Neither calculated nor measured, every value below is a machine-learned model's estimate of what the named method would find. Some random noise has been added.

For α-quartz SiO2 containing a single Bi atom replacing Si and F on the O sublattice as nearest neighbours, the ML-estimated HSE06 pairing energy (isolated neutral defects minus neutral pair, positive if bound) is 3.5 eV.
Result for the defect in silicon made by adding Ag at an interstitial site to a dopant-vacancy complex of composition Se3V (remark: all defects neutral), ML-estimated HSE06 level, binding energy of the added interstitial: 2.39 eV.
Evaluating the relaxed separation work for W(110) in contact with Sr-ended cubic perovskite-type SrVO3(001) across an interface containing an amount of H equivalent to 0.92 ML (remark: this method has passed no lab check, and failed one on pairs that react) with ML-estimated r2SCAN+rVV10 gives about 0.53 J/m2.
For an overlayer of Au(111) on baddeleyite-type ZrO2(001) with Cl at an areal density of 5.6 nm^-2 at the buried interface (remark: not checked against measurements), the work of adhesion (energy per area to part the interface into relaxed surfaces, leaving the impurity where the energy is lower) expected from ML-estimated r2SCAN is about 0.2 J/m².
Density functional theory with ML-estimated HSE06 puts the binding energy (energy released when two neutral defects form a neutral pair) for the 1NN complex of an extra C atom between lattice sites with Mn at an interstitial site in SiGe, ordered as zinc blende (the real alloy is random) at 1.53 eV.
The ML-estimated r2SCAN number for the segregation energy per dopant atom of a substitutional Sn atom at the SiGe(110) face beneath a layer of Nb3Au2 (relaxed from COD 1510447) (remark: an idealized interface) is -0.3 eV.
Q: What is the ML-estimated HSE06 attachment energy (one extra neutral interstitial joining a neutral cluster, positive if bound) for the complex formed when the Cr interstitial joins a vacancy with four In on neighbouring lattice sites in Ge (Fd-3m)? A: 2.2 eV.
In the ML-estimated r2SCAN description of an overlayer of Ce(111) on PtCoO2(11-20) (delafossite structure) with an amount of C equivalent to 1 ML at the buried interface (remark: not checked against measurements), the relaxed work of separation (cost per unit area of detaching the film, with the impurity on the more favourable face) is about 1.66 J/m².
With ML-estimated r2SCAN, the best-site segregation energy for the Mo interstitial at the plane of contact between amorphous Hf0.5Zr0.5O1.45N0.36 and Si(001) (remark: an idealized interface; a learned potential made the glass) is 0.0 eV.
With ML-estimated HSE06, the interstitial trapping energy for a single Fe interstitial bound to a complex of one vacancy and two P on adjoining lattice sites in Si (Fd-3m) (remark: all defects neutral) is 3.5 eV.
